Rough figures, taken from calculations and perturbed at random.

Density functional theory with approximate HSE06 hybrid DFT puts the binding energy (positive if they attract) (Fermi level at mid-gap) for a zinc substitutional on copper adjacent to a copper vacancy in Cu$_{2}$O (#224) at 1.72 eV.
Turning to a silicon substitutional on gallium adjacent to a native nitrogen interstitial in GaN, the approximate HSE06 hybrid DFT binding energy (positive if they attract) (Fermi level at the conduction band's bottom) amounts to 1.19 eV.
Approximate HSE06 hybrid DFT puts the binding energy (positive if they attract) (B_Al(0) + Hf_Al(0) → B_Al–Hf_Al(0)) for a boron substitutional on aluminum adjacent to a hafnium substitutional on aluminum in AlN at 0.8 eV.
We consider Mg on Ti's site next to Y on Ti's site in anatase TiO2 (I41/amd), for which the approximate HSE06 hybrid DFT binding energy (positive if they attract) (Mg_Ti(0) + Y_Ti(-1) → Mg_Ti–Y_Ti(-1)) is 0.45 eV.
With the approximate HSE06 hybrid DFT functional, the binding energy (positive if they attract) (Fermi level at the valence band's top) for a phosphorus substitutional on silicon adjacent to an oxygen vacancy in alpha-quartz SiO$_{2}$ (remark: P_Si–v_O(+3) may not be converged) works out to -2.6 eV.
In the approximate HSE06 hybrid DFT description of an yttrium substitutional on hafnium adjacent to an yttrium substitutional on hafnium in monoclinic HfO$_{2}$ (remark: the host may rearrange around Y_Hf–Y_Hf(+1); the host may rearrange around Y_Hf(+1)), the binding energy (positive if they attract) (Fermi level at the host's own trapped hole's level) is 0.06 eV.
Estimated binding energy (positive if they attract) (B_Si(0) + Mg_Si(+1) → B_Si–Mg_Si(+1)) for B on Si's site next to Mg on Si's site in 4H-SiC (P63mc) (remark: B_Si–Mg_Si can rearrange into a lower defect) (approximate HSE06 hybrid DFT): 0.46 eV.
If approximate HSE06 hybrid DFT is used for an indium substitutional on hafnium adjacent to an oxygen vacancy in monoclinic HfO$_{2}$ (remark: the host may rearrange around In_Hf(+1)), the resulting binding energy (positive if they attract) (Fermi level at the host's own trapped hole's level) is about 0.15 eV.
For reference, the approximate HSE06 hybrid DFT binding energy (positive if they attract) (Fermi level at the valence band's top) for a fluorine substitutional on oxygen adjacent to a germanium substitutional on silicon in low quartz (SiO$_{2}$) is 0.12 eV.
When Fe on Ga's site next to N on O's site in beta-Ga2O3 (C2/m) is treated with approximate HSE06 hybrid DFT, the binding energy (positive if they attract) (Fermi level at the conduction band's bottom) is -0.46 eV.
Approximate r2SCAN meta-GGA puts the binding energy (positive if they attract) (Na_Zn(-1) + v_Zn(0) → Na_Zn–v_Zn(-1)) for Na on Zn's site next to a vacancy of Zn in zinc-blende ZnS (F-43m) (remark: Na_Zn–v_Zn can rearrange into a lower defect) at about 1.17 eV.
